Surrogate-model predictions

According to surrogate r2SCAN, the 0 state of Hf_Si + V_Si complex in 4H-SiC has a migration barrier of 5.3 eV.